Rough figures, taken from calculations and perturbed at random

With approximate HSE06, we obtain for a pair made of silicon-site arsenic and silicon-site vanadium in 4H-SiC [P6₃mc] an Eb for Fermi level at the valence band maximum (> 0 is attractive) of -0.38 eV.

With approximate HSE06, we obtain for Br_i^+1 in BN [P63/mmc] (hexagonal) a hopping barrier for long-range diffusion (within the (0 0 1) plane) of 0.27 eV.

With approximate HSE06, we obtain for the S_N substitutional defect and one Ge atom in place of a host Ga atom side by side in wurtzite GaN an equilibrium binding energy at mid-gap of -0.72 eV.

Calculations on the V_Al-H_i complex in 2H-AlN with approximate HSE06 (remark: v_Al can rearrange into a lower defect) yield a pair binding energy (v_Al(0) + H_i(+1) → v_Al–H_i(+1)) of 2.46 eV.

Calculations on S_int carrying total charge +2 in GeO2 (rutile) with approximate r2SCAN yield a diffusion barrier (along [1 1 0]) of 2.71 eV.

With approximate r2SCAN, we obtain for mobile interstitial Ga [+3] in α-quartz SiO2 a kinetic barrier to long-range diffusion (along [0 0 1]) of 0.18 eV.

Calculations on a complex of a single Sr atom replacing Hf and interstitial Li at nearest-neighbour separation in monoclinic HfO2 [P21/c] with approximate HSE06 (remark: the host may rearrange around Sr_Hf–Li_i(+1)) yield a +1/-1 ionization level above the VBM of 0.58 eV.

With approximate HSE06, we obtain for a nearest-neighbor pair of a F interstitial and substitutional Hf on the In sublattice in bixbyite In2O3 (remark: Hf_In–F_i can rearrange into a lower defect) a CBM-referenced depth of ε(+1/0) of 1.47 eV.

With approximate HSE06, we obtain for a Ga atom occupying an Al site paired with Ti in place of one Al atom in alpha-Al2O3 [R-3c] a binding energy (Fermi level at mid-gap) of 0.42 eV.

With approximate HSE06, we obtain for the O vacancy beside substitutional N on the O sublattice in HfZrO4 [Pc] (an ordered alloy) (remark: a level of N_O–v_O may be missing) a pair binding energy for a Fermi level at mid-gap of 0.9 eV.

With approximate HSE06, we obtain for a vacancy of O next to a vacancy of O in zircon, ZrSiO4 a fixed-charge binding energy (q = -3) of -0.06 eV.

Calculations on a single Sn atom replacing In adjacent to one Li atom in place of a host Zn atom in InGaZnO4 [P2/m] (an ordered alloy) with approximate HSE06 yield a neutral binding energy of 2.76 eV.